Neural-network predictions for real and hypothetical materials (not simulated directly).

an ML model of a dielectric-dependent hybrid+SOC gives the β-In$_{0.5}$Al$_{0.5}$GaO$_3$/β-Ga$_{1.75}$Al$_{0.25}$O$_3$ heterojunction (substrate: β-Al$_{0.75}$Ga$_{1.25}$O$_3$($\bar{2}$01)) (remark: this method failed a lab check) a conduction band offset of the second layer with respect to the first layer of 0.17 eV.
an ML model of a dielectric-dependent hybrid+SOC gives the KSbO$_3$/La$_{0.5}$Bi$_{0.5}$Al$_{0.25}$Sc$_{0.75}$O$_3$ heterojunction (substrate: KTa$_{0.25}$Nb$_{0.75}$O$_3$(001)) (remark: this method failed a lab check) a conduction band offset of the second layer with respect to the first layer of 3.50 eV.
an ML model of a dielectric-dependent hybrid+SOC predicts that the La$_{0.5}$Y$_{0.5}$Al$_{0.75}$Sc$_{0.25}$O$_3$/AgTaO$_3$ heterojunction (substrate: GdScO$_3$(001)) (remark: this method failed a lab check) has a conduction band offset of the second layer with respect to the first layer of -2.72 eV.
an ML model of a dielectric-dependent hybrid+SOC gives the KTaO$_3$/NaTaO$_3$ heterojunction (substrate: PbSn$_{0.5}$Ti$_{0.5}$O$_3$(001)) (remark: this method failed a lab check) a conduction band offset of the second layer with respect to the first layer of 0.32 eV.
an ML model of a dielectric-dependent hybrid+SOC gives the BiLuO$_3$/SrSnO$_3$ heterojunction (substrate: SrHfO$_3$(001)) (remark: this method failed a lab check) a conduction band offset of the second layer with respect to the first layer of -1.11 eV.
an ML model of a dielectric-dependent hybrid+SOC predicts that CaTi0.5Ge0.5O3/NaSbO3 on KTaO3(001) (remark: this method failed a lab check) has a conduction band offset of the second layer with respect to the first layer of -2.30 eV.
an ML model of a dielectric-dependent hybrid+SOC gives the β-Al$_{0.5}$In$_{0.25}$Ga$_{1.25}$O$_3$/β-Al$_{1.25}$In$_{0.5}$Ga$_{0.25}$O$_3$ heterojunction (substrate: β-In$_{0.25}$Ga$_{1.75}$O$_3$(010)) (remark: this method failed a lab check) a conduction band offset of the second layer with respect to the first layer of 0.22 eV.
an ML model of a dielectric-dependent hybrid+SOC predicts that the SrGe$_{0.25}$Ti$_{0.75}$O$_3$/Sr$_{0.5}$Pb$_{0.5}$Sn$_{0.75}$Ge$_{0.25}$O$_3$ heterojunction (substrate: KTaO$_3$(001)) (remark: this method failed a lab check) has a conduction band offset of the second layer with respect to the first layer of -0.21 eV.
an ML model of a dielectric-dependent hybrid+SOC gives the β-Ga$_2$O$_3$/β-Al$_{0.75}$In$_{0.5}$Ga$_{0.75}$O$_3$ heterojunction (substrate: β-AlGaO$_3$(010)) (remark: this method failed a lab check) a conduction band offset of the second layer with respect to the first layer of -0.13 eV.
an ML model of a dielectric-dependent hybrid+SOC predicts that the β-Al$_{0.25}$In$_{0.25}$Ga$_{1.5}$O$_3$/β-Ga$_{1.25}$Al$_{0.75}$O$_3$ heterojunction (substrate: β-Al$_{0.5}$Ga$_{1.5}$O$_3$(010)) (remark: this method failed a lab check) has a conduction band offset of the second layer with respect to the first layer of 0.84 eV.
an ML model of a dielectric-dependent hybrid+SOC gives BaGeO3/La0.5Y0.5ScO3 on GdScO3(001) (remark: this method failed a lab check) a conduction band offset of the second layer with respect to the first layer of 3.95 eV.
an ML model of a dielectric-dependent hybrid+SOC predicts that the BaGe$_{0.25}$Ti$_{0.75}$O$_3$/CaHfO$_3$ heterojunction (substrate: PbZr$_{0.5}$Ti$_{0.5}$O$_3$(001)) (remark: this method failed a lab check) has a conduction band offset of the second layer with respect to the first layer of 2.77 eV.
an ML model of a dielectric-dependent hybrid+SOC predicts that the β-Ga$_{1.25}$Al$_{0.75}$O$_3$/β-Ga$_{0.5}$Al$_{1.5}$O$_3$ heterojunction (substrate: β-Ga$_2$O$_3$(010)) (remark: this method failed a lab check) has a conduction band offset of the second layer with respect to the first layer of 0.69 eV.
an ML model of a dielectric-dependent hybrid+SOC predicts that SrTi0.75Ge0.25O3/Sr0.5Pb0.5Sn0.75Ge0.25O3 on SrTiO3(001) (remark: this method failed a lab check) has a conduction band offset of the second layer with respect to the first layer of -0.21 eV.
an ML model of a dielectric-dependent hybrid+SOC predicts that the β-AlGa$_{0.75}$In$_{0.25}$O$_3$/β-Ga$_{1.75}$In$_{0.25}$O$_3$ heterojunction (substrate: β-In$_{0.5}$Ga$_{1.5}$O$_3$($\bar{2}$01)) (remark: this method failed a lab check) has a conduction band offset of the second layer with respect to the first layer of -0.59 eV.
an ML model of a dielectric-dependent hybrid+SOC gives the β-In$_{0.25}$Al$_{0.75}$GaO$_3$/β-Al$_{0.75}$In$_{0.5}$Ga$_{0.75}$O$_3$ heterojunction (substrate: β-AlGaO$_3$(010)) (remark: this method failed a lab check) a conduction band offset of the second layer with respect to the first layer of -0.64 eV.